| compound | space group | theory | Q_LSP (−ε′/ε″) at 633 nm |
|---|---|---|---|
| YAgAu | P-6m2 | ML-r²SCAN | 1.1 |
| SrPdZnMg2 | P4/nmm | ML-r²SCAN | 1.8 |
| Ti4Ir3Cu | Fmmm | ML-r²SCAN | 0.1 |
| KNd2Se3 | P63/mmc | ML-r²SCAN | 0.0 |
| Sr4Rh2Pt3 | C2/m | ML-r²SCAN | 0.1 |
| YSn | Pnma | ML-r²SCAN | 0.0 |
| Ca3InTePt3 | Cm | ML-r²SCAN | 0.1 |
| V16CrGa2Cu5 | R-3m | ML-r²SCAN | 0.1 |
| Hf4CN2 | Cmcm | ML-r²SCAN | 0.1 |
| CaCo2Bi2 | P4/nmm | ML-r²SCAN | 0.1 |
| SrRh2AuSb | P4/nmm | ML-r²SCAN | 0.2 |
| Sr3Rh2Pd2Sb4 | P-3m1 | ML-r²SCAN+rVV10 | 0.1 |
| Co4GeN | C2/c | ML-r²SCAN | 0.0 |
| Rh5B4Zn | P4/mmm | ML-r²SCAN | 0.0 |
| BaBiCuSbAs | P4/nmm | ML-r²SCAN | 0.2 |
| Ni2Ru2Co | C2/m | ML-r²SCAN | 0.4 |
| In5Ga2Ag5 | C2/m | ML-r²SCAN | 1.5 |
| Eu2Au3Sn3 | Pmmm | ML-r²SCAN | 0.5 |
| Mg2Mo3Pd10Au5 | Pm | ML-r²SCAN | 0.2 |
| Sr4Ni3Ag | P4/mmm | ML-r²SCAN | 0.3 |
| V4GeB2P | P-6m2 | ML-r²SCAN | 0.0 |
| Pt5Zn | Cmmm | ML-r²SCAN | 0.6 |
| BaSr4Zn | P4/mmm | ML-r²SCAN | 1.0 |
| La6CoRhPt2 | R3 | ML-r²SCAN | 0.1 |